Estimated by a model fitted to DFT

Formula & Symmetry & System & Functional & Remark & Result \\
\hline
β-Ga2O3 & - & Y atom occupying a Ga site beside C substituting for O & ML-predicted HSE06 & - & fixed-charge binding energy for C_O(0) + Y_Ga(0) → C_O–Y_Ga(0) -0.67 eV \\
hexagonal GeO2 & - & C on O's site next to Ta on Ge's site & ML-estimated HSE06 & shallow levels aren't counted & thermodynamic +3/+2 level above the valence band 1.61 eV \\
zinc-blende ZnSe & - & C on the Se site paired with a Se vacancy [+2] & surrogate r2SCAN & - & migration barrier 1.68 eV \\
β-Si3N4 & P63/m & Ta on Si's site next to Y on Si's site & ML-estimated HSE06 & - & binding energy (positive if they attract) (Fermi level at the conduction band's bottom) -0.63 eV \\
4H-SiC & - & Na on the Si sublattice next to the S_C substitutional defect & ML-HSE06 & shallow levels aren't counted & +1/0 level relative to the VBM 0.71 eV \\
crystalline InGaZnO4, with Ga and Zn ordered in rows & - & niobium at a gallium site paired with a hydrogen interstitial & surrogate HSE06 & shallow levels aren't counted & thermodynamic +3/+1 level above the valence band 2.93 eV \\
monoclinic HfO2 & P21/c & complex of a Be atom occupying a Hf site and Y in place of one Hf atom & ML-estimated HSE06 & - & pair binding energy at total charge 0 1.23 eV \\
GaP & F-43m & Si hopping via vacancies, zinc-blende, on Ga's site, paired with a vacancy of Ga, charge -2 & ML-estimated r2SCAN & - & rate-limiting migration barrier 2.57 eV \\
cubic CeO2 & - & empty O lattice site as a nearest neighbour of interstitial C & ML-HSE06 & - & neutral binding energy 2.02 eV \\
α-quartz SiO2 & P3221 & Ag on Si's site next to a vacancy of O & surrogate HSE06 & shallow levels aren't counted & thermodynamic charge transition level (+1/-1) from the valence band 2.46 eV \\
SnO2 & P42/mnm & Fe migration by the vacancy mechanism, rutile, on Sn's site, paired with a vacancy of Sn, charge -4 & ML-estimated r2SCAN & - & hopping barrier for long-range diffusion 2.51 eV \\
ZrSiO4 & I41/amd & nearest-neighbor pair of a Zr_O substitution and B at a Si site & ML-predicted HSE06 & - & fixed-charge binding energy (q = -2) 0.64 eV \\
A-La2O3 & - & nearest-neighbour pair of Fe at a site normally held by La and a single O interstitial & estimated HSE06 & - & charge-conserving binding energy for Fe_La(0) + O_i(+2) → Fe_La–O_i(+2) 0.39 eV \\
zinc-blende GaAs & - & one Li atom in an interstitial position and a vacancy left by a missing As atom on neighbouring sites & ML-HSE06 & - & binding energy when E_F lies at the valence band's top 0.11 eV \\
diamond cubic elemental silicon & Fd-3m, cubic & complex of a Co interstitial and a vanadium interstitial & estimated HSE06 hybrid DFT & shallow levels aren't counted & trap level E$_{t}$ − E$_{v}$ (1+/2+) 0.45 eV \\
cubic YAG & Ia-3d & vanadium diffusing interstitially, garnet, q = +3 & estimated r2SCAN & - & migration barrier 1.14 eV \\
wurtzite AlN & - & Fe_Al-Mg_Al pair & estimated HSE06 & - & reaction energy gain for Fe_Al(0) + Mg_Al(0) → Fe_Al–Mg_Al(0) 0.5 eV \\
MgO & Fm-3m & Fe on Mg's site next to S on O's site & ML-HSE06 & shallow levels aren't counted & transition level below conduction band (+2/+1) 5.85 eV \\
romarchite (SnO) & - & vacancy of O next to interstitial Cr & ML-HSE06 & - & binding energy at E_F = the valence band's top 0.24 eV \\
monoclinic ZrO2 & - & Sb on Zr's site next to Ti on Zr's site & estimated HSE06 & - & binding energy (positive if they attract) (Sb_Zr(+1) + Ti_Zr(+1) → Sb_Zr–Ti_Zr(+2)) 0.02 eV \\
zinc-blende AlAs & F-43m & nearest-neighbor pair of an extra, interstitial Na atom and Se on the As site & ML-predicted HSE06 & shallow levels aren't counted & +2/0 level relative to the VBM 1.85 eV \\
wurtzite GaN & P63mc & F_N-Se_N pair & ML-predicted HSE06 & - & binding energy (attraction positive) for F_N(+2) + Se_N(+1) → F_N–Se_N(+3) -0.75 eV \\
germanium & - & one Ba atom in place of a host Ge atom as a nearest neighbour of Te at a site normally held by Ge & surrogate HSE06 & shallow levels aren't counted & ε(+1/0) above the valence band maximum 0.25 eV \\
CaF2 & Fm-3m & La_Ca-N_F pair & ML-estimated HSE06 & - & binding energy (positive if they attract) (La_Ca(+1) + N_F(0) → La_Ca–N_F(+1)) 0.28 eV \\